Properties predicted by machine learning for possibly hypothetical materials.

Mg$_{10}$In$_{2}$Ag$_{5}$Bi$_{3}$S$_{20}$ in Cm, No. 8 / ML-r2SCAN / hole mass 0.96 m_e
Mg$_{2}$Hg$_{2}$SF$_{6}$ in Fd-3m, No. 227 / ML-r2SCAN / hole mass 3.5 m_e